Estimated by a model fitted to DFT

crystal & symmetry & case & functional & result \\
\hline
monoclinic ZrO2 & P21/c & interstitial O with one S atom in place of a host O atom as its nearest neighbour & ML-estimated HSE06 & association energy for S_O(+2) + O_i(0) → S_O–O_i(+2) 2.72 eV \\
zinc-blende InP & F-43m & C on P's site next to interstitial In & estimated HSE06 & binding energy in the neutral charge state 2.22 eV \\
zinc-blende BAs & - & Al_B substitutional defect as a nearest neighbour of Ba at a site normally held by B & ML-HSE06 & pair binding energy for a Fermi level at the valence band's top 0.38 eV \\
3C-GaP & - & single C atom replacing P and an interstitial H atom on neighbouring sites & ML-HSE06 & complex binding energy with E_F at the conduction band's bottom 0.05 eV \\
rutile SnO2 & - & Cl replacing an O atom next to a Na atom occupying a Sn site & ML-predicted HSE06 & binding energy for E_F pinned at the conduction band's bottom 2.1 eV \\
SiGe, ordered as zinc blende (the real alloy is random) & - & Ga_Si-Li_i pair & surrogate HSE06 & binding energy of the 0 complex 0.43 eV \\
fluorite CaF2 & - & nearest-neighbor pair of a Si_Ca substitution and a Mo_Ca substitution & ML-HSE06 & energy lowering upon pairing, Mo_Ca(+1) + Si_Ca(+2) → Mo_Ca–Si_Ca(+3) -0.11 eV \\
ceria (CeO2) & - & single Ni atom replacing Ce immediately neighbouring a single C interstitial & estimated HSE06 & binding energy of the -2 complex 1.77 eV \\
h-BN & P63/mmc & substitutional germanium on the boron sublattice paired with oxygen replacing a nitrogen atom & ML-HSE06 & E_B (neutral) 4.32 eV \\
In0.5Ga0.5As, with In and Ga in alternate (001) planes (the real alloy is mostly random) & - & complex of a Na interstitial and an O interstitial & ML-estimated HSE06 & neutral binding energy 0.26 eV \\
4H-SiC & - & Sn at a site normally held by C with the V_C defect as its nearest neighbour & estimated HSE06 & binding energy for E_F pinned at the valence band's top 1.19 eV \\
β-Si3N4 & P63/m & Re_Si-V_Si pair & ML-predicted HSE06 & reaction energy gain for Re_Si(0) + v_Si(-4) → Re_Si–v_Si(-4) 1.06 eV \\
hexagonal La2O3 & P-3m1 & complex of an extra K atom between lattice sites and a single Be atom replacing La at nearest-neighbour separation & estimated HSE06 & binding energy of the complex formed via Be_La(-3) + K_i(+1) → Be_La–K_i(-2) 1.29 eV \\
bixbyite Y2O3 & - & Fe-on-Y substitution paired with substitutional F on the O site at nearest-neighbour distance & ML-estimated HSE06 & fixed-charge binding energy for F_O(-1) + Fe_Y(-1) → F_O–Fe_Y(-2) 0.52 eV \\
wurtzite AlN & - & Si on Al's site next to Sn on Al's site & ML-HSE06 & complex binding energy, Si_Al(+1) + Sn_Al(+1) → Si_Al–Sn_Al(+2) -0.5 eV \\
argutite (GeO2) & - & Al on Ge's site next to Fe on Ge's site & surrogate HSE06 & binding energy when E_F lies at mid-gap -0.38 eV \\